compound & symmetry & functional & result \\
\hline
B₄NbAg₅ & R-3m & ML-r2SCAN, quasi-harmonic to first order & mean linear thermal expansion coefficient at 300 K from r2SCAN 14 ×10⁻⁶ K⁻¹ \\
WZrO₄ & I4₁/amd & ML-r2SCAN+U & direction-averaged coefficient of linear thermal expansion (CLTE) at 300 K 7 ×10⁻⁶ K⁻¹ \\
Sr2ScS3 & P-3m1 & ML-r2SCAN, quasi-harmonic to first order & mean linear thermal expansion coefficient at 300 K from r2SCAN 14 ×10⁻⁶ K⁻¹ \\
Cu2ZnGeSe4 & I-4 & ML-DFT-r2SCAN & direction-averaged coefficient of linear thermal expansion (CLTE) at 300 K 10 ×10⁻⁶ K⁻¹ \\